# Predictions of a model fitted to DFT for possibly hypothetical materials

According to ML-r²SCAN+rVV10, AgNa2Sb (space group Cmcm, no. 63) (at 300 K) has an isotopically pure κph of 1.43 W m⁻¹ K⁻¹.